# Surrogate-model predictions for possibly hypothetical materials (not simulated directly)

K3RbYZn3F16 (space group Cm); ML-r2SCAN; predicted smallest direct band-gap energy E_g,dir 0.54 eV
Ac4MgSi3O13 (space group P63); ML-HSE06; predicted smallest direct band-gap energy E_g,dir 6.17 eV
K2NpO2F4 (space group C2/m); ML-HSE06; predicted smallest direct band-gap energy E_g,dir 4.20 eV
Li3BeZn3SnAs5 (space group P21); ML-HSE06; predicted smallest direct band-gap energy E_g,dir 1.23 eV